Q: What does ML-r2SCAN and r2SCAN+rVV10 give for LiSrP in Pnma, no. 62?
A: The clamped-ion dielectric permittivity ε(∞) is 7.03.